Neural-network predictions for real and hypothetical materials.

ML-r2SCAN meta-GGA run on MnPd14Zn [P4/mmm] finished: net magnetization = 0.46 Bohr magnetons per atom
ML-r2SCAN meta-GGA run on CsCdSe2 [I-4m2] finished: net magnetization = 0.00 Bohr magnetons per atom